Estimates for ideal, clean interfaces

[ML-r2SCAN+rVV10] cubic rubidium germanium iodide (110) grown on tetragonal AlInAs2 (112) [zincblende (110)]: ideal work of separation = 0.32 J/m²
[ML-r2SCAN+rVV10] orthorhombic CaAg (001) grown on cubic boron phosphide (111)B (remark: this method failed a lab check: work of separation): ideal work of separation = 2.22 J/m²
[ML-r2SCAN+rVV10] marcasite-type copper diselenide (010) grown on monoclinic Ni3Sn4 (001): ideal work of separation = 1.2 J/m²
[ML-r2SCAN+rVV10] cubic scandium antimonide (100) grown on tetragonal Ca4As2O (001) (remark: this method failed a lab check: work of separation): ideal work of separation = 0.54 J/m²
[ML-r2SCAN+rVV10] orthorhombic titanium digermanide (111) grown on hexagonal Sc5Ge3 (10-11): ideal work of separation = 2.45 J/m²
[ML-r2SCAN+rVV10] pyrite-type copper disulfide (100) grown on tetragonal TiGa3 (001): ideal work of separation = 2.5 J/m²
[ML-r2SCAN+rVV10] 413 MAX phase AlTi4N3 (0001) grown on monoclinic HZO (001) [ferroelectric hafnia (100)] (remark: this method failed a lab check: work of separation): ideal work of separation = 3.3 J/m²
[ML-r2SCAN+rVV10] fcc rhodium (111) grown on cubic HfRu (110): ideal work of separation = 5.12 J/m²
[ML-r2SCAN+rVV10] I41/amd HfSiO4(101) on P-4m2 CdZnTe2(100) [zincblende (110)]: ideal work of separation = 0.53 J/m²
[ML-r2SCAN+rVV10] monoclinic zirconium tritelluride (001) grown on tetragonal copper cadmium tin sulfide (001) (remark: this method failed a lab check: work of separation): ideal work of separation = 0.37 J/m²
[ML-r2SCAN+rVV10] orthorhombic dimolybdenum carbide (010) grown on hexagonal nickel antimonide (0001): ideal work of separation = 4.24 J/m²
[ML-r2SCAN+rVV10] orthorhombic InGaN2 (010) [wurtzite (10-10)] grown on tetragonal calcium peroxide (001): ideal work of separation = 1.01 J/m²